Estimated by a model fitted to DFT

| Crystal | Theory | Remark | Work of separation (WoS) [J/m^2] |
|---|---|---|---|
| film of cubic TiW(110) [bcc (110)] on L21 Co2MnAl(110) | ML-predicted r2SCAN+rVV10 | - | 4.7 |
| film of fcc Pd(111) on rhombohedral LiCoO2(10-14) | ML-predicted r2SCAN+rVV10 | this method failed a lab check: work of separation | 1.7 |
| Pm-3m PrCd(111) on P63/mmc Zn(10-10) | ML-predicted r2SCAN+rVV10 | - | 2 |
| film of fcc Pt(111) on rhombohedral CuRhO2(10-14) | ML-predicted r2SCAN+rVV10 | this method failed a lab check: work of separation | 2.2 |
| film of hexagonal Ti(10-10) on cubic LuPd(100) | ML-predicted r2SCAN+rVV10 | - | 3.6 |
| film of tetragonal Sr4P2O(101) on rock-salt NaI(100) | ML-predicted r2SCAN+rVV10 | - | 0.5 |
| film of hexagonal Zn(0001) on cubic InSb(111)A | ML-predicted r2SCAN+rVV10 | this method failed a lab check: work of separation | 0.7 |
| film of cubic CdS(100) on orthorhombic SrSnO3(010) | ML-predicted r2SCAN+rVV10 | - | 1.3 |
| film of hcp Er(10-10) on cubic TiN(100) | ML-predicted r2SCAN+rVV10 | - | 2.5 |
| film of orthorhombic Ca3VN3(100) on α-Cr2O3(01-12) | ML-predicted r2SCAN+rVV10 | - | 1.9 |
| film of cubic YIr2(111) on orthorhombic Mo2C(010) | ML-predicted r2SCAN+rVV10 | - | 4.1 |
| film of orthorhombic Cu3Sn(100) on orthorhombic KNbO3(010) | ML-predicted r2SCAN+rVV10 | this method failed a lab check: work of separation | 0.8 |
| Fm-3m CdO(100) on P41212 SiO2(100) | ML-predicted r2SCAN+rVV10 | - | 2 |
| film of bcc Nb(100) on tetragonal Ga2Te5(101) | ML-predicted r2SCAN+rVV10 | this method failed a lab check: work of separation | 3.2 |
| film of rhombohedral NiS(10-11) on B20 PdGa(100) | ML-predicted r2SCAN+rVV10 | - | 1.7 |
| Fm-3m HoTe(100) on P-3m1 Sb2Te(0001) | ML-predicted r2SCAN+rVV10 | - | 0.7 |
| film of tetragonal Cr5B3(001) on cubic ZrRu(110) | ML-predicted r2SCAN+rVV10 | - | 4.9 |
| film of L12 VIr3(111) on hexagonal Mg(0001) | ML-predicted r2SCAN+rVV10 | - | 3.3 |
| P6/mmm ThIr5(0001) on Pm-3m PrHg(110) | ML-predicted r2SCAN+rVV10 | - | 4 |
| P4/nmm PbClF(001) on Fm-3m RbCl(100) | ML-predicted r2SCAN+rVV10 | - | 0.2 |
| Pm-3m TmTl(111) on P-3m1 AgScSe2(10-12) | ML-predicted r2SCAN+rVV10 | this method failed a lab check: work of separation | 1.7 |
| Fm-3m Fe3Al(100) on P63/mmc Ho(10-10) | ML-predicted r2SCAN+rVV10 | - | 3.4 |
| Fm-3m Ag(100) on I-42d CuInS2(110) | ML-predicted r2SCAN+rVV10 | this method failed a lab check: work of separation | 1.1 |
| film of cubic LaZn(100) on cubic DyH2(111) | ML-predicted r2SCAN+rVV10 | - | 1.5 |